ZnAu<sub>4</sub>Hf (C2/m) | ML-r2SCAN | bandgap calculated with spin–orbit coupling (SOC) 0.00 eV
magnesium telluride (11-20) surface (R3m), from the bulk band edges | ML-HSE06 | CBM depth below vacuum 2.99 eV
Rh<sub>6</sub>Ag<sub>6</sub>ZnHfAc<sub>9</sub> (P4/mmm) | ML-r2SCAN | cohesive energy per atom 4.41 eV per atom
V<sub>2</sub>AcTl<sub>3</sub>O<sub>8</sub> (P-3m1) | ML-r2SCAN | r2SCAN E<sub>g</sub> w/o SOC 3.43 eV